Surrogate-model predictions

Pm-3m SrHg(111) on top of Fm-3m barium magnesium tungstate (111) by surrogate r2SCAN+rVV10 (remark: this method failed a lab check: work of separation) -> work of separation 1.8 J/m²
P63/mmc strontium(10-10) on top of I-42d copper gallium telluride (110) by surrogate r2SCAN+rVV10 (remark: this method failed a lab check: work of separation) -> work of separation 1.5 J/m²
I4/mmm molybdenum disilicide (110) on top of Pa-3 palladium diantimonide (111) by surrogate r2SCAN+rVV10 -> work of separation 2.9 J/m²
C2/c Nb2O5(100) on I4/mmm Sr4P2O(101) by surrogate r2SCAN+rVV10 -> work of separation 1.5 J/m²
Pm-3m PaIr3(111) on P-3m1 BaMg2Bi2(0001) by surrogate r2SCAN+rVV10 (remark: this method failed a lab check: work of separation) -> work of separation 2.2 J/m²
P3121 IrGe4(10-11) on top of P42/mnm zinc fluoride (100) by surrogate r2SCAN+rVV10 (remark: this method failed a lab check: work of separation) -> work of separation 0.5 J/m²
Pnnm iron diarsenide (101) on top of P4/nmm tin monoxide (001) by surrogate r2SCAN+rVV10 -> work of separation 0.7 J/m²
Fm-3m rhodium(100) on top of I-42d copper aluminum ditelluride (103) by surrogate r2SCAN+rVV10 (remark: this method failed a lab check: work of separation) -> work of separation 2.9 J/m²
C2/m Hf2Te(001) on top of Fd-3m LaPt2(110) by surrogate r2SCAN+rVV10 -> work of separation 1.9 J/m²
Pnma SrNbO3(101) on top of I41/a barium tungstate (001) by surrogate r2SCAN+rVV10 (remark: this method failed a lab check: work of separation) -> work of separation 1.5 J/m²
P63/mmc zirconium(10-11) on top of Im-3m sodium(100) by surrogate r2SCAN+rVV10 -> work of separation 1.1 J/m²
P63/mmc thallium(10-11) on top of P-6m2 molybdenum phosphide (10-11) by surrogate r2SCAN+rVV10 -> work of separation 1.8 J/m²